Q: What does ML-r2SCAN+rVV10 with HSE06 band edges give for In(101) on LaGaO3(100) (orthorhombic perovskite structure)?
A: The electron barrier is 1.7 eV.

Task: estimate the ML-r2SCAN+rVV10 with HSE06 band edges result for Zr₃GeO₈ (001) (I4̄2m)/Ca₂Ta₂O₇ (100) (Fd3̄m).
Answer: valence offset (film less substrate) -2.2 eV